Neural-network predictions for real and hypothetical materials

YRhIrB$_{2}$ [I$\bar{4}$m2], (100) surface; ML-DFT-r2SCAN; adsorption energy of CO by r2SCAN -2.37 eV
SrPd$_{3}$CuSi [P6/mmm]; ML-DFT-r2SCAN; shear modulus 47.3 GPa
ScSiTiO$_{x}$N$_{y}$ glass (Sc:Si:Ti = 56:25:19, O:N = 63:37); ML-DFT-r2SCAN (remark: a learned potential made the glass); formation energy -2.57 eV/atom
As$_{0.04}$Sb$_{0.26}$S$_{0.7}$ glass; an ML model of a learned potential; density 3.54 g/cm³
LiV3O3F7 [P1]; ML-r2SCAN+U; hole mass 11.7 m_e
La$_{3}$RhSn [Pnma], (110) surface; ML-DFT-r2SCAN; surface energy 0.83 J/m²
La$_{0.44}$Ti$_{0.37}$Nb$_{0.19}$O$_{1.875}$ glass; ML-r2SCAN+rVV10 (remark: a learned potential made the glass); Young's modulus 90 GPa
amorphous Ge36S2Te23Se39; ML-r2SCAN with HSE06's shift (remark: a learned potential made the glass; this method failed a lab check); estimated Tauc gap 0.90 eV
Y$_{3}$Mg/a-HfSiO$_{4}$ stack; ML-DFT-r2SCAN (remark: a learned potential made the glass); unrelaxed work of separation 2.98 J/m²
1L WSe$_{2}$ contacted by Ru(10$\bar{1}$0); ML-r2SCAN+rVV10 with HSE06 band edges (remark: this method failed a lab check); electron barrier 0.85 eV
La$_{2}$YGaO$_{6}$ [P2$_{1}$/c], temperature: 300; ML-DFT-r2SCAN; mean lattice thermal conductivity with one isotope of each element at 300 K by the Boltzmann equation in r2SCAN 3.21 W/(m K)
film of a-Sc$_{0.7}$Hf$_{0.3}$ON$_{0.43}$ on 4H-SiC; ML-r2SCAN with hybrid band edges (remark: a learned potential made the glass; this method failed a lab check); electron barrier 0.10 eV
Cs2MoO4 [Fddd], (111) surface; ML-DFT-r2SCAN; surface energy 0.18 J/m²
Mg4TiBeRu3Pt5 [P4/mmm]; ML-DFT-r2SCAN; shear modulus 83 GPa
GeSe2 [I-42d], P on Ge's site; ML-DFT-HSE06 (remark: further charges may be stable); transition level above valence band (+1/0) 1.58 eV
Sr$_{4}$V$_{2}$O$_{9}$ [P$\bar{3}$c1]; ML-DFT-HSE06; electronic permittivity 3.91